Machine-learning estimates, not calculations

## GeS (100) (Pnma) on Cs2S (001) (Pnma)
surrogate r2SCAN+rVV10 results
work of interfacial separation: 0.49 J m-2

## Ga (100) (Cmce) on SmRh (110) (Pm-3m)
surrogate r2SCAN+rVV10 results
work of interfacial separation: 2.4 J m-2

## Fe2B (001) (I4/mcm) on Bi2Ir2O7 (100) (Fd-3m)
surrogate r2SCAN+rVV10 results
work of interfacial separation: 2.55 J m-2

## Ga(010) on B-ended MoB2(0001) (rhombohedral MoB2 structure)
surrogate r2SCAN+rVV10 results
remark: this method has passed no lab check, and failed one on pairs that react
work of separation (WoS): 2.27 J m-2

## Fm-3m NbC(100) on P6/mmm LaCu2(0001)
surrogate r2SCAN+rVV10 results
work of interfacial separation: 2.17 J m-2

## R-3m Bi(0001) on Fd-3m Pd13Te3(111)
surrogate r2SCAN+rVV10 results
work of interfacial separation: 1.65 J m-2

## Fe (110) (Im-3m) on ZrRh3 (110) (Pm-3m)
surrogate r2SCAN+rVV10 results
work of interfacial separation: 4.66 J m-2

## ZrSi2 (021) (Cmcm) on SiS2 (110) (Ibam)
surrogate r2SCAN+rVV10 results
remark: this method failed a lab check: work of separation
work of interfacial separation: 0.28 J m-2

## CaO2H2 (0001) (P-3m1) on TlF (001) (Pbcm)
surrogate r2SCAN+rVV10 results
work of interfacial separation: 0.33 J m-2

## P-6m2 TaN(10-10) on I4/m Ta4N5(100)
surrogate r2SCAN+rVV10 results
work of interfacial separation: 2.01 J m-2

## Rh (001) on Mo2N (101) (anti-anatase type)
surrogate r2SCAN+rVV10 results
remark: this method has passed no lab check, and failed one on pairs that react
work of separation (WoS): 4.39 J m-2

## Sr (001) on ReB2 (10−10) (rhenium diboride type)
surrogate r2SCAN+rVV10 results
remark: this method has passed no lab check, and failed one on pairs that react
work of separation (WoS): 2.35 J m-2

## Pnma K2SO4(100) on I-42m Cu2HgGeS4(103)
surrogate r2SCAN+rVV10 results
work of interfacial separation: 0.47 J m-2

## Pm-3m FeNi3(111) on R-3m As(0001)
surrogate r2SCAN+rVV10 results
work of interfacial separation: 1.86 J m-2

## LiNbO3 (11-20) (R3c) on PrBr3 (11-20) (P6_3/m)
surrogate r2SCAN+rVV10 results
work of interfacial separation: 0.43 J m-2

## LaSb5O12 (10-14) (R-3m) on Ba3SiO5 (112) (I4/mcm)
surrogate r2SCAN+rVV10 results
work of interfacial separation: 0.92 J m-2

## Co (10-10) (P6_3/mmc) on Na (100) (Im-3m)
surrogate r2SCAN+rVV10 results
work of interfacial separation: 1.51 J m-2

## P4/mmm TiAl(001) on R-3m HgIn(01-12)
surrogate r2SCAN+rVV10 results
work of interfacial separation: 3.03 J m-2

## Pnma Pd3B(110) on Fd-3m MgCu2(100)
surrogate r2SCAN+rVV10 results
work of interfacial separation: 3.38 J m-2

## BaAg5 (11-21) (P6/mmm) on Ni2Ge (100) (Pnma)
surrogate r2SCAN+rVV10 results
work of interfacial separation: 2 J m-2

## Fd-3m YRh2(110) on C2/c Ta6S(10-1)
surrogate r2SCAN+rVV10 results
work of interfacial separation: 4.43 J m-2

## Au (111) (Fm-3m) on Lu (0001) (P6_3/mmc)
surrogate r2SCAN+rVV10 results
work of interfacial separation: 3.97 J m-2

## P63/mcm Hf5Al3N(10-10) on P4/mmm BaNb7O9(001)
surrogate r2SCAN+rVV10 results
work of interfacial separation: 1.75 J m-2

## HoTl (100) (Pm-3m) on Co (100) (Fm-3m)
surrogate r2SCAN+rVV10 results
work of interfacial separation: 3.34 J m-2